monoclinic C20H15NS (P2_1) by ML-r2SCAN+rVV10 -> mh 8 m₀
orthorhombic CrMg14NiO16 (Pmmm) by ML-hybrid DFT (HSE06) -> electronic part of the relative permittivity (εel) 3.3
Y2ReIn8 (P4/mmm) by ML-DFT (r2SCAN) -> formation energy -0.3 eV atom⁻¹
Mg2Cu4Pt3Au15 (P4/mmm) by ML-DFT (r2SCAN) -> formation energy -0.2 eV atom⁻¹
a-Ge13As29Te58 by ML-r2SCAN+D3 (remark: a learned potential made the glass) -> formation energy E_f 0.1 eV atom⁻¹
cubic InSb (110)/tetragonal InGaP2 (001) [zincblende (100)] heterojunction by ML-r2SCAN+rVV10 with HSE06 band edges -> VBO (InSb relative to InGaP2) 0.5 eV
RhSn on AlSb(110) by ML-DFT (r2SCAN) -> interface energy E_int 0.4 J/m2
TlBa(HAsO3)2 (Cmc21), neutral O vacancy, O-rich by ML-r2SCAN+U -> formation energy E_f 2.1 eV
a-Zr0.55Si0.45O1.742N0.172 by ML-r2SCAN+rVV10 (remark: a learned potential made the glass) -> Young's modulus 107 GPa
cubic Cs3RbTe (Pm-3m) by ML-r2SCAN+rVV10 -> ωp 2.0 eV
Al3Sc (111)/HfC (110) stack by ML-r2SCAN+rVV10 (remark: this method failed a lab check) -> W_sep 3.9 J/m2
monoclinic S3SnZr (101) surface (P2_1/m), from the bulk band edges by ML-hybrid DFT (HSE06) -> IP 5.4 eV